Estimated by a model fitted to DFT

MAX-phase Ti2AlN(0001)/rhombohedral YOF(0001) junction by ML-predicted r2SCAN+rVV10 (remark: this method failed a lab check: work of separation) -> work of separation W_sep 1.09 J/m²
cubic HfC(100)/tetragonal Ba4Sb2O(001) junction by ML-predicted r2SCAN+rVV10 (remark: this method failed a lab check: work of separation) -> work of separation W_sep 0.67 J/m²